| crystal | symmetry | theory | remark | result |
|---|---|---|---|---|
| Nb₄RhPt₃ | P4/mmm | ML-r2SCAN | - | formation energy from the elements -0.65 eV/atom |
| K₆H₈AuSe | P1̄ | ML-HSE06 | - | estimated band gap 2.27 eV |
| YAg2AsSe4 | P2/m | ML-r2SCAN | - | electronic dielectric constant 17.0 |
| Td-MoTe₂/1L SnS contact | - | ML-r²SCAN+rVV10 with HSE06 band edges | this method failed a lab check | Schottky barrier to the conduction band 1.62 eV |